Estimates for ideal, clean interfaces

| formula | theory | remark | ideal work of separation [J/m²] |
|---|---|---|---|
| 1:2 ordered perovskite Ba3MgNb2O9(0001)/rhombohedral CuRhO2(11-20) | ML-estimated r2SCAN+rVV10 | - | 1.67 |
| Ca(111)/cubic perovskite-type SrMoO3(110) | ML-estimated r2SCAN+rVV10 | this method has passed no lab check, and failed one on pairs that react | 1.86 |
| I-4 Cu2ZnSnS4(001) on Fm-3m SrO(100) | ML-estimated r2SCAN+rVV10 | - | 1.22 |
| monoclinic BiScO3(010)/orthorhombic BaMgF4(010) | ML-estimated r2SCAN+rVV10 | - | 0.81 |
| Au(001)/Ca-terminated orthorhombic perovskite-type CaTiO3(010) | ML-estimated r2SCAN+rVV10 | this method failed a lab check: a work of adhesion's change between two substrates | 0.94 |
| cubic GaP(110)/InSe(0001) (P6_3/mmc) | ML-estimated r2SCAN+rVV10 | - | 0.19 |
| hexagonal LaGa2(10-11)/orthorhombic GaO2H(100) | ML-estimated r2SCAN+rVV10 | this method failed a lab check: work of separation | 0.8 |
| orthorhombic ZnGeN2(010)/tetragonal WO3(001) | ML-estimated r2SCAN+rVV10 | - | 0.9 |
| CuZn(110)/MnP-type PtSi(111) | ML-estimated r2SCAN+rVV10 | this method has passed no lab check, and failed one on pairs that react | 2.47 |
| triclinic Bi4O7(010)/cubic Na2S(111) | ML-estimated r2SCAN+rVV10 | - | 1.01 |
| fcc Cu(111)/cubic Mg2Sn(111) | ML-estimated r2SCAN+rVV10 | this method failed a lab check: work of separation | 1.6 |
| orthorhombic NiGe(001)/rhombohedral CaSnF6(01-12) | ML-estimated r2SCAN+rVV10 | this method failed a lab check: work of separation | 0.43 |
| half-Heusler YPtSb(110)/cubic AlAs(110) | ML-estimated r2SCAN+rVV10 | - | 1.19 |
| tetragonal NbAs(101)/monoclinic Co2Al9(001) | ML-estimated r2SCAN+rVV10 | - | 2.95 |
| F-43m BN(110) on I4/mmm Ba2HfS4(110) | ML-estimated r2SCAN+rVV10 | - | 0.51 |
| MAX-phase Zr2InN(0001)/rhombohedral Ge4As2Te7(0001) | ML-estimated r2SCAN+rVV10 | this method failed a lab check: work of separation | 2.13 |